To the reader: each result here is what a machine-learned model estimates the named functional would give, not a calculation or measurement. Some random noise has been added.

In the case of Cr at a site normally held by Al paired with Cl occupying one N site at nearest-neighbour distance in AlN (P63mc), the pair binding energy (neutral charge states, negative if unbound) from surrogate HSE06 is 0.8 eV.
Density functional theory with surrogate HSE06 puts the neutral-pair binding energy (positive when the pair is more stable than its separate neutral parts) for CaF2 (Fm-3m) with the Ca vacancy sitting right next to N at an interstitial site at about 4.5 eV.
Note that the surrogate HSE06 complex binding energy (sum of the two neutral formation energies minus that of the neutral pair) for Al2O3 (R-3c) containing one Sc atom in an interstitial position and Au at a site normally held by Al as nearest neighbours is 7.6 eV.
Entry for a single Sr atom replacing Si adjacent to Ga occupying one Si site in 3C-SiC: surrogate HSE06 neutral-state binding energy = 0.24 eV.
When substitutional Zr on the Si site immediately neighbouring substitutional Se on the C site in 3C-SiC is treated with surrogate HSE06, the neutral-pair binding energy (positive when the pair is more stable than its separate neutral parts) is about 0.7 eV.
The surrogate HSE06 data give the pair binding energy (neutral charge states, negative if unbound) for the first-neighbour pair formed by the Pt interstitial and a single N atom replacing O in La2O3 (P-3m1) as 3.14 eV.
The predicted pair binding energy for a single Fe atom replacing In as a nearest neighbour of the Cr interstitial in InGaAs2 (remark: all defects neutral), using surrogate HSE06, is 1.50 eV.
At the surrogate HSE06 level, the binding energy (drop in energy from two distant neutral defects to one neutral pair) for the Si_O substitutional defect and one Na atom in an interstitial position in adjacent positions in the HfO2 (Pca21) lattice is about 2.02 eV.
For a defect pair in wurtzite AlN with a single Zr interstitial next to S substituting for N, the surrogate HSE06 neutral binding energy (referenced to the two isolated neutral defects, positive if pairing is favoured) is -0.4 eV.
Based on surrogate HSE06, the pair stabilization energy (energy saved by combining two neutral defects into a neutral complex) for Re on the Zr sublattice as a nearest neighbour of an extra S atom between lattice sites in Hf0.5Zr0.5O2 in hafnia's polar orthorhombic form, with Hf and Zr in alternate (001) planes is estimated at 1.79 eV.
In this work, the binding energy for Ta at an interstitial site next to the Ni interstitial in hexagonal La2O3 (remark: all defects neutral) at the surrogate HSE06 level is 1.27 eV.
The entry for the Nb adatom with a single In atom replacing W as its nearest neighbour in monolayer WS2 records the surrogate HSE06 defect-pair binding energy (all species neutral, positive for attraction) as 2.15 eV.
